Machine-learning estimates, not calculations

According to ML-predicted r2SCAN+rVV10, tetragonal InGaP₂(100) [zincblende (110)] with an orthorhombic V₃B₄(110) overlayer (remark: this method failed a lab check: work of separation) has a separation work of 2 J m⁻².
At the ML-predicted r2SCAN+rVV10 level, orthorhombic LaRh(001) with a hexagonal Co(0001) overlayer shows a separation work of 2.7 J m⁻².
At the ML-predicted r2SCAN+rVV10 level, rhombohedral CuRhO₂(101̄4) with a tetragonal Pd₄S(100) overlayer (remark: this method failed a lab check: work of separation) shows a separation work of 2.1 J m⁻².
According to ML-predicted r2SCAN+rVV10, pyrite CuS₂(110) with a face-centered cubic Au(110) overlayer has a separation work of 1.3 J m⁻².
At the ML-predicted r2SCAN+rVV10 level, rhombohedral NaHoS₂(101̄1) with a trigonal TiTe₂(0001) overlayer (remark: this method failed a lab check: work of separation) shows a separation work of 0.2 J m⁻².
According to ML-predicted r2SCAN+rVV10, tetragonal CuBSe₂(101) with a rutile-type RuO₂(110) overlayer (remark: this method failed a lab check: work of separation) has a separation work of 1 J m⁻².
At the ML-predicted r2SCAN+rVV10 level, cubic Sc₄C₃(110) with a NaCl-type InTe(110) overlayer (remark: this method failed a lab check: work of separation) shows a separation work of 2.2 J m⁻².
According to ML-predicted r2SCAN+rVV10, Pnma PdSi(011) on P63/mmc Cr2AlC(0001) has a separation work of 3.6 J m⁻².